Values estimated by a neural network.

Task: estimate the ML model of a dielectric-dependent hybrid + spin-orbit coupling result for the junction between β-AlIn$_{0.25}$Ga$_{0.75}$O$_{3}$ and β-Al$_{1.5}$Ga$_{0.5}$O$_{3}$ grown on β-Ga$_{2}$O$_{3}$(001) (remark: this method failed a lab check).
Answer: conduction band offset (second layer relative to the first layer) 0.7 eV

Task: estimate the ML model of a dielectric-dependent hybrid + spin-orbit coupling result for PbZr0.75Ti0.25O3/Ba0.5Sr0.5Zr0.75Sn0.25O3 on BiAl0.25Sc0.75O3(001) (remark: this method failed a lab check).
Answer: conduction band offset (second layer relative to the first layer) 1.5 eV

Task: estimate the ML model of a dielectric-dependent hybrid + spin-orbit coupling result for the junction between β-Al$_{0.5}$Ga$_{1.5}$O$_{3}$ and β-AlIn$_{0.5}$Ga$_{0.5}$O$_{3}$ grown on β-Ga$_{2}$O$_{3}$(010) (remark: this method failed a lab check).
Answer: conduction band offset (second layer relative to the first layer) -0.4 eV

Task: estimate the ML model of a dielectric-dependent hybrid + spin-orbit coupling result for KTaO3/LaAl0.5Sc0.5O3 on K0.5Na0.5NbO3(001) (remark: this method failed a lab check).
Answer: conduction band offset (second layer relative to the first layer) 2.7 eV

Task: estimate the ML model of a dielectric-dependent hybrid + spin-orbit coupling result for the junction between BaSn$_{0.25}$Ti$_{0.75}$O$_{3}$ and NaSbO$_{3}$ grown on LaAl$_{0.5}$Ga$_{0.5}$O$_{3}$(001) (remark: this method failed a lab check).
Answer: conduction band offset (second layer relative to the first layer) -0.8 eV

Task: estimate the ML model of a dielectric-dependent hybrid + spin-orbit coupling result for β-AlIn0.5Ga0.5O3/β-Al0.5Ga1.5O3 on β-Al1.25Ga0.75O3(001) (remark: this method failed a lab check).
Answer: conduction band offset (second layer relative to the first layer) 0.4 eV

Q: What does an ML model of a dielectric-dependent hybrid + spin-orbit coupling give for CaZrO3/PbZr0.75Ti0.25O3 on K0.5Na0.5Ta0.75Nb0.25O3(001) (remark: this method failed a lab check)?
A: The conduction band offset (second layer relative to the first layer) is -1.7 eV.

Q: What does an ML model of a dielectric-dependent hybrid + spin-orbit coupling give for the junction between β-Al$_{1.25}$In$_{0.25}$Ga$_{0.5}$O$_{3}$ and β-Al$_{0.75}$Ga$_{1.25}$O$_{3}$ grown on β-Al$_{1.25}$Ga$_{0.75}$O$_{3}$(010) (remark: this method failed a lab check)?
A: The conduction band offset (second layer relative to the first layer) is 0.1 eV.

Task: estimate the ML model of a dielectric-dependent hybrid + spin-orbit coupling result for the junction between Sr$_{0.5}$Pb$_{0.5}$Sn$_{0.75}$Ti$_{0.25}$O$_{3}$ and LaScO$_{3}$ grown on Ba$_{0.5}$Sr$_{0.5}$Zr$_{0.5}$Ti$_{0.5}$O$_{3}$(001) (remark: this method failed a lab check).
Answer: conduction band offset (second layer relative to the first layer) 1.7 eV

Q: What does an ML model of a dielectric-dependent hybrid + spin-orbit coupling give for the junction between β-Ga$_{2}$O$_{3}$ and β-Al$_{0.5}$In$_{0.5}$GaO$_{3}$ grown on β-Al$_{1.25}$Ga$_{0.75}$O$_{3}$(001) (remark: this method failed a lab check)?
A: The conduction band offset (second layer relative to the first layer) is -0.1 eV.

Q: What does an ML model of a dielectric-dependent hybrid + spin-orbit coupling give for the junction between PbZr$_{0.75}$Ti$_{0.25}$O$_{3}$ and CaSnO$_{3}$ grown on PbSnO$_{3}$(001) (remark: this method failed a lab check)?
A: The conduction band offset (second layer relative to the first layer) is -0.2 eV.

Task: estimate the ML model of a dielectric-dependent hybrid + spin-orbit coupling result for SrHfO3/Ba0.5Pb0.5HfO3 on KNbO3(001) (remark: this method failed a lab check).
Answer: conduction band offset (second layer relative to the first layer) -1.5 eV

Q: What does an ML model of a dielectric-dependent hybrid + spin-orbit coupling give for β-Al1.25Ga0.75O3/β-Al1.5In0.25Ga0.25O3 on β-Ga2O3(−201) (remark: this method failed a lab check)?
A: The conduction band offset (second layer relative to the first layer) is 0.0 eV.

Task: estimate the ML model of a dielectric-dependent hybrid + spin-orbit coupling result for the junction between β-Al$_{0.5}$In$_{0.5}$GaO$_{3}$ and β-Al$_{0.25}$Ga$_{1.75}$O$_{3}$ grown on β-Ga$_{2}$O$_{3}$($\bar{2}$01) (remark: this method failed a lab check).
Answer: conduction band offset (second layer relative to the first layer) 0.1 eV

Q: What does an ML model of a dielectric-dependent hybrid + spin-orbit coupling give for the junction between La$_{0.5}$Bi$_{0.5}$AlO$_{3}$ and AgTa$_{0.5}$Nb$_{0.5}$O$_{3}$ grown on LSAT(001) (remark: this method failed a lab check)?
A: The conduction band offset (second layer relative to the first layer) is -1.0 eV.

Task: estimate the ML model of a dielectric-dependent hybrid + spin-orbit coupling result for the junction between Ba$_{0.5}$Ca$_{0.5}$HfO$_{3}$ and SrZrO$_{3}$ grown on Ba$_{0.5}$Ca$_{0.5}$TiO$_{3}$(001) (remark: this method failed a lab check).
Answer: conduction band offset (second layer relative to the first layer) -0.1 eV